Machine-learning estimates, not calculations

[surrogate HSE06 hybrid DFT] monoclinic ZrO2, Ge_Zr–Sb_Zr: pair binding energy (Ge_Zr× + Sb_Zr• → (Ge_Zr-Sb_Zr)•, positive if bound) = 0.27 eV
[estimated HSE06 hybrid DFT] bixbyite In2O3 (space group Ia-3), Sb on In's site next to interstitial N: pair binding energy (neutral pair from neutral constituents, positive if bound) = 1.62 eV
[estimated HSE06 hybrid DFT] hexagonal GaN, Sb_Ga–Sn_Ga: pair binding energy (Sb_Ga•• + Sn_Ga• + 2 e⁻ → (Sb_Ga-Sn_Ga)•, positive if bound) = -0.35 eV
[ML-predicted r2SCAN meta-GGA] SrTiO3 (space group I4/mcm), Y migration by the interstitial mechanism, tetragonal, charge +3: migration barrier = 1.84 eV
[surrogate HSE06 hybrid DFT] ferroelectric orthorhombic HfO2, Ti_Hf–W_Hf: pair binding energy (Ti_Hf× + W_Hf• → (Ti_Hf-W_Hf)•, positive if bound) = 0.19 eV
[ML-estimated HSE06 hybrid DFT] theta-Al2O3 (space group C2/m, no. 12), Cu_Al–Cl_i: pair binding energy (Cu_Al′′ + Cl_i′ → (Cu_Al-Cl_i)′′′, positive if bound) = -0.22 eV
[ML-predicted HSE06 hybrid DFT] molybdenite (MoS2) (space group P6_3/mmc, no. 194), Ag_Mo–V_Mo: pair binding energy (Ag_Mo× + V_Mo′ → (Ag_Mo-V_Mo)′, positive if bound) = 1.78 eV
[ML-estimated HSE06 hybrid DFT] rutile GeO2 (space group P4_2/mnm, no. 136), P_Ge–Mn_i: pair binding energy (P_Ge• + Mn_i× → (P_Ge-Mn_i)•, positive if bound) = 0.94 eV
[ML-HSE06 hybrid DFT] Si-I, Ag_Si–Mn_i (remark: shallow levels aren't counted): (+1/0) donor level above the valence band = 0.33 eV
[estimated HSE06 hybrid DFT] rutile SnO2 (space group P4_2/mnm, no. 136), N_O–Sc_Sn (remark: shallow levels aren't counted): (+2/-1) transition level below the conduction band = 1.36 eV
[ML-predicted HSE06 hybrid DFT] β-Ga2O3, Zn_Ga–C_i: pair binding energy (Fermi level at the host's own trapped hole's level, positive if bound) = 0.58 eV
[ML-predicted HSE06 hybrid DFT] wurtzite AlN (space group P63mc), interstitial Cr next to interstitial Ni (remark: shallow levels aren't counted): (+4/+3) transition level above the valence band = 0.45 eV
[estimated r2SCAN meta-GGA] bixbyite Y2O3, Mg interstitial migration, q = 0: migration barrier = 1.11 eV
[ML-estimated HSE06 hybrid DFT] zinc-blende ZnSe (space group F-43m, no. 216), Mg_Zn–O_Se: pair binding energy (Mg_Zn× + O_Se× → (Mg_Zn-O_Se)×, positive if bound) = 0.46 eV
[surrogate HSE06 hybrid DFT] h-BN (space group P63/mmc), interstitial Co next to interstitial Ni (remark: shallow levels aren't counted): (+2/+1) double donor level above the valence band = 1.29 eV
[ML-HSE06 hybrid DFT] zinc-blende InP, Ba–vacancy pair moving on the In sublattice, q = -4: migration barrier = 2.29 eV
[surrogate HSE06 hybrid DFT] ZrSiO4 (space group I41/amd), Cl on O's site next to Ti on Si's site: pair binding energy (neutral pair from neutral constituents, positive if bound) = 1.83 eV
[estimated HSE06 hybrid DFT] 4H-SiC (space group P63mc), P on C's site next to Sb on Si's site: pair binding energy (P_C• + Sb_Si• + 2 e⁻ → (P_C-Sb_Si)×, positive if bound) = 0.18 eV
[surrogate HSE06 hybrid DFT] HfZrO4 (space group Pc, no. 7), P_Hf–Zn_Zr, an ordered alloy (remark: shallow levels aren't counted): (+2/+1) double donor level above the valence band = 0.48 eV
[ML-predicted HSE06 hybrid DFT] α-quartz SiO2, Sb_Si–N_i: pair binding energy (Fermi level at the valence band maximum, positive if bound) = -1.97 eV
[ML-estimated r2SCAN meta-GGA] C54 TiSi2, Hf–vacancy pair moving on the Si sublattice: migration barrier = 1.68 eV
[ML-HSE06 hybrid DFT] MgO (space group Fm-3m), Cu on Mg's site next to K on Mg's site: pair binding energy (Cu_Mg• + K_Mg• → (Cu_Mg-K_Mg)••, positive if bound) = 0.4 eV
[ML-HSE06 hybrid DFT] B4 ZnO, Na_Zn–P_Zn: pair binding energy (Na_Zn′ + P_Zn• → (Na_Zn-P_Zn)×, positive if bound) = 0.81 eV
[ML-predicted HSE06 hybrid DFT] α-SnO (space group P4/nmm, no. 129), Si_O–Mn_i (remark: shallow levels aren't counted): (+3/+2) triple donor level below the conduction band = 0.32 eV
[ML-HSE06 hybrid DFT] zinc-blende GaAs, C_Ga–H_i: pair binding energy (C_Ga• + H_i′ → (C_Ga-H_i)×, positive if bound) = 2.06 eV
[ML-HSE06 hybrid DFT] GaSb-I, N_Sb–Zn_Ga: pair binding energy (N_Sb× + Zn_Ga′ → (N_Sb-Zn_Ga)′, positive if bound) = 0.26 eV
[ML-predicted HSE06 hybrid DFT] anatase (TiO2), Hf_Ti–Mg_Ti: pair binding energy (Fermi level at the conduction band minimum, positive if bound) = -0.02 eV
[surrogate r2SCAN meta-GGA] zinc-blende CdTe, Ru interstitial migration, q = +1: migration barrier = 0.57 eV
[ML-predicted r2SCAN meta-GGA] diamond-cubic C, Ga interstitial migration, q = +3: migration barrier = 2.3 eV
[estimated HSE06 hybrid DFT] zinc-blende SiGe, V_Ge–C_i, an ordered alloy (remark: shallow levels aren't counted): (-1/-2) double acceptor level above the valence band = 0.85 eV
[estimated r2SCAN meta-GGA] rhombohedral LaAlO3, Sn interstitial migration, q = 0: migration barrier = 0.94 eV
[estimated HSE06 hybrid DFT] A-type La2O3, Ni_La–Zn_La: pair binding energy (Ni_La× + Zn_La′ → (Ni_La-Zn_La)′, positive if bound) = 0.35 eV